Neural-network predictions for possibly hypothetical materials (not first-principles results).

ML-DFT (r2SCAN) gives the HfSiO4/V3Ir interface, with 7 O/nm² at the interface (remark: a learned potential made the glass) an unrelaxed work of adhesion of 1.85 J m⁻².